Machine-learning estimates, not calculations

We ran ML-predicted r2SCAN+rVV10 on Fm-3m HoTe(100) on P4/nmm Ta2Se(001) and found that its work of interfacial separation is 0.62 J/m2. When B$_6$As(10-11) (R-3m) covered by Ni$_3$P(110) (I-4) is calculated with ML-predicted r2SCAN+rVV10 (remark: this method failed a lab check: work of separation), the work of interfacial separation is 1.99 J/m2. When CdP$_2$(100) (Pna2$_1$) covered by La(111) (Fm-3m) is calculated with ML-predicted r2SCAN+rVV10 (remark: this method failed a lab check: work of separation), the work of interfacial separation is 1.75 J/m2. We ran ML-predicted r2SCAN+rVV10 on a film of CoAl(110) on Li$_3$PO$_4$(010) (lithiophosphate structure) (remark: this method failed a lab check: a work of adhesion's change between two substrates) and found that its work of separation (WoS) is 0.52 J/m2. When P21/m ZrTe3(10-1) on I4/mmm BaO2(001) is calculated with ML-predicted r2SCAN+rVV10 (remark: this method failed a lab check: work of separation), the work of interfacial separation is 0.4 J/m2. We ran ML-predicted r2SCAN+rVV10 on LaOS(110) (Cmce) covered by Be(10-10) (P6$_3$/mmc) (remark: this method failed a lab check: work of separation) and found that its work of interfacial separation is 1.01 J/m2. We ran ML-predicted r2SCAN+rVV10 on Pt(111) (Fm-3m) covered by NdMg$_2$(111) (Fd-3m) and found that its work of interfacial separation is 4.33 J/m2. We ran ML-predicted r2SCAN+rVV10 on SiC$_2$N$_4$(100) (Pn-3m) covered by MgSb$_2$O$_6$(100) (P4$_2$/mnm) and found that its work of interfacial separation is 1.14 J/m2. We ran ML-predicted r2SCAN+rVV10 on MoO$_3$(100) (Pnma) covered by HfSi$_2$(021) (Cmcm) (remark: this method failed a lab check: work of separation) and found that its work of interfacial separation is 1.87 J/m2. We ran ML-predicted r2SCAN+rVV10 on TiGa$_3$(001) (I4/mmm) covered by Ti$_5$Al$_2$C$_3$(0001) (R-3m) and found that its work of interfacial separation is 4.19 J/m2. When PtTe(0001) (R-3m) covered by SrPd$_5$(0001) (P6/mmm) is calculated with ML-predicted r2SCAN+rVV10, the work of interfacial separation is 1.97 J/m2. We ran ML-predicted r2SCAN+rVV10 on AlAs(110) (F-43m) covered by Bi$_2$SiO$_5$(100) (Cmc2$_1$) and found that its work of interfacial separation is 2.05 J/m2. We ran ML-predicted r2SCAN+rVV10 on Ir(100) (Fm-3m) covered by Pd$_4$Se(110) (P-42$_1$c) and found that its work of interfacial separation is 4.34 J/m2. We ran ML-predicted r2SCAN+rVV10 on PrH$_2$(111) (Fm-3m) covered by TaTe$_4$(100) (P4/mcc) and found that its work of interfacial separation is 1.16 J/m2. When Pnma YScO3(100) on F-43m BeSe(100) is calculated with ML-predicted r2SCAN+rVV10, the work of interfacial separation is 1.4 J/m2. We ran ML-predicted r2SCAN+rVV10 on BaTe$_3$(101) (P-42$_1$m) covered by WC(10-10) (P-6m2) (remark: this method failed a lab check: work of separation) and found that its work of interfacial separation is 0.89 J/m2.